Surrogate-model predictions

surrogate r²SCAN+rVV10 gives Fd-3m LiZn(100) on P-6m2 MoP(0001) a work per unit area to separate the interface into two free surfaces of 2.97 J/m².
surrogate r²SCAN+rVV10 predicts that a cubic CoSi2(111)/tetragonal HfH2(112) stack has a work per unit area to separate the interface into two free surfaces of 2.66 J/m².
surrogate r²SCAN+rVV10 gives a film of Ca(111) on Zr-terminated orthorhombic perovskite-type CaZrO3(010) (remark: this method failed a lab check: a work of adhesion's change between two substrates) a reversible work per unit area to separate the interface into two free surfaces of 1.38 J/m².
surrogate r²SCAN+rVV10 predicts that a tetragonal Ba2ZnN2(110)/hexagonal SrIn2P2(0001) stack has a work per unit area to separate the interface into two free surfaces of 1.4 J/m².